Output of a DFT surrogate for materials that may not exist (not first-principles results):

We ran ML-r2SCAN+rVV10 on Tl(0001)/ZnTiO3(10−14) (ilmenite type) (remark: this method failed a lab check) and found that its metal–substrate work of adhesion Wa (not exceeding 2σ_metal) is 0.53 J/m^2.